Machine-learning estimates, not calculations

## 2H-AgAlO2 (10-10)/cubic PbS (110) stack
ML-estimated r2SCAN+rVV10 results
work of separation: 0.61 J/m2

## monoclinic As2Te3 (100)/tetragonal KAlF4 (102) stack
ML-estimated r2SCAN+rVV10 results
work of separation: 0.17 J/m2